Neither calculated nor measured, every value below is a machine-learned model's estimate of what the named method would find. Some random noise has been added.

Next is Zn(Si)-N(Si) in zincblende Si0.5Ge0.5 (F-43m, ordered alloy), where surrogate HSE06 puts the association energy (neutral defects, energy cost of separating the pair) at 1.5 eV.
The surrogate HSE06 prediction for the binding energy (neutral pair from neutral constituents, positive if bound) of the complex formed by a substitutional Cr atom and a substitutional Na atom in diamond-cubic Ge is about 1.6 eV.
Using surrogate HSE06, we find that the binding energy (positive if they attract) (between neutral defects) for a vacancy of Ge next to interstitial O in zinc-blende SiGe (F-43m, an ordered alloy) is about 2.0 eV.
Note that the surrogate HSE06 binding energy of the added interstitial for an extra Na atom between lattice sites trapped by the vacancy-dopant cluster Se4V in diamond cubic Si (Fd-3m) (remark: all defects neutral) is 1.9 eV.
We report the surrogate HSE06 interstitial detachment energy (cost of moving the added interstitial far from the cluster, all species neutral) for an extra Co atom between lattice sites bound to a cluster of three Al substituted next to a vacancy in α-Ge as 2.6 eV.
Note that the surrogate HSE06 binding energy (positive if they attract) (between neutral defects) for As on Si's site next to N on Ge's site in zinc-blende SiGe (F-43m, an ordered alloy) is about 2.2 eV.
System: the vacancy-zirconium pair (V_Si–Zr_i) in zinc-blende SiGe (an ordered alloy); functional: surrogate HSE06; E_bind (isolated defects minus complex) for neutral pair from neutral constituents: about 2.6 eV.
